Surrogate-model predictions for real and hypothetical materials (not simulated directly)

Crystal  Space group  Case  Functional  Energy cost of swapping two nearby atoms [eV]
copper antimonide CuSb  Pnma  Cu and Sb on each other's sites, charge: 0  ML-r2SCAN  1.79
intermetallic Zr3Al  Fm-3m  Zr and Al on each other's sites, charge: 0  ML-r2SCAN  1.24
ordered In0.125Al0.875N  Cm  Al and In on each other's sites, charge: 0  ML-r2SCAN  -0.62
strontium tin silicide SrSn7Si12  Im-3  Sr and Sn on each other's sites, charge: 0  ML-r2SCAN+U  2.12
scandium indium telluride Sc7In2Te2  Imm2  In and Te on each other's sites, charge: 0  ML-r2SCAN  0.68
SbScS2  P63/mmc  Sc and Sb on each other's sites, charge: 0  ML-r2SCAN  2.56
yttrium tantalum fluoride YTaF8  P21  Y and Ta on each other's sites, charge: 0  ML-r2SCAN  2.20
intermetallic Mn3ZnRu2  P4/mmm  Zn and Ru on each other's sites, charge: 0  ML-r2SCAN  0.10
magnesium gold zinc silicide Mg2AuZn4Si3  P-4m2  Si and Zn on each other's sites, charge: 0  ML-r2SCAN  -0.10
BiTlGe2O6  P-1  Tl and Ge on each other's sites, charge: 0  ML-r2SCAN  2.41
thorium cobalt germanide ThCoGe  Pnma  Co and Th on each other's sites, charge: 0  ML-r2SCAN  3.92
intermetallic Ca2Rh9Zn3  C222  Rh and Zn on each other's sites, charge: 0  ML-r2SCAN  0.20
Fe2Rh2H  Cmce  Rh and Fe on each other's sites, charge: 0  ML-r2SCAN  0.50
Zr3Hf  Pnma  Hf and Zr on each other's sites, charge: 0  ML-r2SCAN  0.13
lanthanum scandium germanide LaScGe  P-62m  Ge and Sc on each other's sites, charge: 0  ML-r2SCAN  2.36
HfRh2  Fd-3m  Rh and Hf on each other's sites, charge: 0  ML-r2SCAN  2.13